Estimates, from a fitted model

Each compound, then its ML-estimated enthalpy of formation [eV atom⁻¹]
Al2TiO4F2 (Pnma): -3.52
BiS0.5Se0.5I: -0.38
As2O7W: -1.65
Br13CdCs5In2: -1.60
MoO (Fm-3m): -1.34
YPd: -0.86
Sc2Ru (Fd-3m): -0.49
CaAl3 (Pm-3m): -0.27
Re3P: -0.21
CaIrF6: -2.58
CeMo2O6: -2.63
MgRu2: -0.01
Al5Ni2: -0.44
Ti5Cu24: -0.05
In2O1.2Te1.8: -0.89
AuCr2Al10: -0.19
YbCe2ClO4: -3.65
EuSi3: -0.44
Ni2SeIn: -0.35
RbSe: -1.09
Na2YP5O15: -2.72
Na3NdCl6: -2.33
Sr3P2: -1.20
PO2: -2.17
Ho2FeN3: -1.41
Y3Ga2: -0.64
Rb0.2Cs0.8AgTe (Pnma): -0.74
KTl2VO2F4: -2.31
Cs2ReBr6: -1.27
Zr0.97Cd0.03O2: -3.76
YbFe2: -0.09
MnC2: 0.30